Estimates, from a fitted model

Columns: ML-estimated thermal conductivity [W/(m K)]; ML-estimated H_V [GPa]
ZrMgTe3 is 1.13 1.77
Ca2O is 78 2.29
TlNdLi2Sb2Se6 is 0.53 1.29
LaAgSeO is 1.76 2.45
NiAuGe is 19.1 2.83
Zn0.65Cd2.35P2 is 2.31 2.45
Rb8HfO6 [R-3] is 1.06 1.63
Ag6Se4W3O20 is 0.73 2.42
In6Mn6Dy is 7.8 3.76
Ba2.88Fe0.09Mn0.03Al0.8In1.2Si3S12 is 1.08 2.83
Sc2Ba3SeO5 is 2.15 5.1
Zr2LaKO6 is 3.05 8.6
CaFPbGaS3 [P4/nmm] is 1.05 2.30
Tl9Tm0.8Dy0.2Te6 is 0.414 1.01
RhF0.02Br2.98 is 1.52 1.78
SrMgC2O6 is 3.14 3.76